A fitted model's guesses for known or invented materials (not simulated directly)

crystal & theory & remark & n-SBH [eV] \\
\hline
monolayer h-BN on Co(10-10) & ML-r2SCAN+rVV10 with HSE06 band edges & this method failed a lab check & 2.4 \\
monolayer TiS3 on Cd(0001) & ML-r2SCAN+rVV10 with HSE06 band edges & this method failed a lab check & 0.2 \\
ML PtS$_{2}$ supported on ZrSiS & ML-r2SCAN+rVV10 with HSE06 band edges & this method failed a lab check & 0.7 \\
monolayer SnS2 on Os(10-10) & ML-r2SCAN+rVV10 with HSE06 band edges & this method failed a lab check & 0.8 \\
monolayer WSi2N4 on ZrAlTe & ML-r2SCAN+rVV10 with HSE06 band edges & this method failed a lab check & 1.7 \\
ML α-In$_{2}$Se$_{3}$ (tetrahedral In down) supported on RhTe$_{2}$ & ML-r2SCAN+rVV10 with HSE06 band edges & this method failed a lab check & 1.0 \\
monolayer WSi2N4 on graphite & ML-r2SCAN+rVV10 with HSE06 band edges & this method failed a lab check & 1.6 \\
monolayer α-In2Se3 (tetrahedral In down) on Ca2N & ML-r2SCAN+rVV10 with HSE06 band edges & this method failed a lab check & 0.3 \\
monolayer InSe on Rh(110) & ML-r2SCAN+rVV10 with HSE06 band edges & this method failed a lab check & 0.7 \\
ML SnS$_{2}$ supported on Sn(100) & ML-r2SCAN+rVV10 with HSE06 band edges & this method failed a lab check & 0.2 \\
ML MoSi$_{2}$N$_{4}$ supported on Pt$_{3}$Sn(111) & ML-r2SCAN+rVV10 with HSE06 band edges & this method failed a lab check & 0.9 \\
ML MoSSe (S side down) supported on IrTe$_{2}$ & ML-r2SCAN+rVV10 with HSE06 band edges & this method failed a lab check & 0.6 \\